None of the values below was calculated or measured; each is a machine-learned estimate of what the named method would yield. Some random noise has been added.

ML-r²SCAN | ScSi on Ge(001) with the Ag_i defect at the interface (remark: an idealized interface) | interfacial dopant segregation energy | about -2.9 eV
The table lists the ML-r²SCAN segregation energy (minimum dopant energy over interface sites minus its energy within the semiconductor) for Be on the Si sublattice at the interface between a-Si0.6Ca0.4O1.16N0.29 and SiGe(001) (remark: an idealized interface; a learned potential made the glass) as -0.6 eV.
In ML-HSE, the binding energy Eb (neutral pair from neutral constituents, isolated defects minus complex) associated with Sc replacing B next to Cl in an interstitial position in BN (F-43m) is about 1.3 eV.
Density functional theory with ML-HSE puts the pair binding energy (neutral pair from neutral constituents, > 0 is attractive) for a lithium dopant on a germanium site neighboring a missing germanium atom in zinc-blende GeSi (#216, ordered alloy phase) at 2.19 eV.
Checked the ML-r²SCAN solute segregation energy (energy with the dopant at its preferred interface site less that with it in the semiconductor) for a single Al atom replacing Si at the interface of VSi2 on Si(110) (remark: an idealized interface) and got -1.60 eV.
For a single Cr interstitial attached to a monovacancy with two Te substituted in its first shell in diamond-cubic Ge (Fd-3m), we find the ML-HSE trap binding energy (last interstitial only, all species neutral, positive if trapped) to be 2.0 eV.
ML-r²SCAN | C at a site normally held by Ge at the interface of Ge(110) with an overlayer of Au (remark: an idealized interface) | segregation energy (energy change on moving the dopant from inside the semiconductor to its most stable interface site) | about -0.1 eV
